Properties predicted by machine learning for materials that may not exist

When Co5Ga3ZnMg2Ca4 [C2/m] is calculated with ML-r²SCAN, the R(650 nm) is 56.6 %.
When Ga2ZnCa3 [Cmmm] is calculated with ML-r²SCAN, the R(650 nm) is 63.2 %.
We ran ML-r²SCAN on LaMg2NaN [Cmcm] and found that its R(650 nm) is 53.2 %.
When KV4O10 [Cmcm] is calculated with ML-r2SCAN+U, the R(650 nm) is 14.5 %.
We ran ML-r²SCAN on Ni3Y2As2P2 [Cmcm] and found that its R(650 nm) is 49.0 %.
When SnIn2ZnBa [I4mm] is calculated with ML-r²SCAN, the R(650 nm) is 58.9 %.
We ran ML-r²SCAN on PtAg3Zn4Sr2 [P4/nmm] and found that its R(650 nm) is 74.5 %.
We ran ML-r²SCAN on Sn2IrPdSr [P4/nmm] and found that its R(650 nm) is 64.1 %.